{"formula": "amorphous Al2O3/Au3La interface", "xc": "ML-r2SCAN", "remark": "a learned potential made the glass; this method failed a lab check", "metal gate effective work function [eV]": 3.77}
{"formula": "amorphous HfO2/Au3Ni interface", "xc": "ML-r2SCAN", "remark": "a learned potential made the glass; this method failed a lab check", "metal gate effective work function [eV]": 4.70}